compound  symmetry  case  method  remark  result
Nb6Tc7Al  R-3  (02-21) surface  ML-DFT-r2SCAN  -  surface energy 3.08 J/m²
Fm-3m YSe(100) on Pnma CaTiO3(100)  -  -  ML-r2SCAN+rVV10 with HSE06 band edges  this method failed a lab check  electron barrier 0.13 eV